Compound & Space group & Method & Result \\
\hline
Cu$_2$CoSi & P4/mmm & ML-DFT-r2SCAN & imaginary part of the interband dielectric function at 0.5 eV 35.3 \\
AgZn$_2$YS$_4$ & I$\bar{4}$2m & ML-DFT-r2SCAN & phonon free energy F$_{ph}$(100 K) 28.5 meV per atom \\
Ca4V2O9 & P-1 & ML-r2SCAN+U shifted to the HSE06 gap & energy at which direct absorption first reaches 10 per micrometre 4.62 eV \\
SrScTiAl2Ni2Ag & P4/mmm & ML-DFT-r2SCAN & B 72 GPa \\
ZrSc$_5$Ir$_7$Au$_7$ & Fddd & ML-DFT-r2SCAN & imaginary part of the interband dielectric function at 1.5 eV 30.1 \\
Li$_2$Al$_4$Te$_{13}$W$_{21}$S$_{36}$ & C2 & ML-DFT-r2SCAN & Young's modulus 62 GPa \\
Ba$_2$Mg$_2$Zn$_5$Cu$_5$Sn$_{10}$ & R3m & ML-DFT-r2SCAN & volume-normalized absorption cross section of a small nanosphere in water (700–1350 nm) 4.88 μm²/μm³ \\
KNpF$_6$ & R$\bar{3}$ & ML-r2SCAN shifted to the HSE06 gap & n(589 nm) 1.52 \\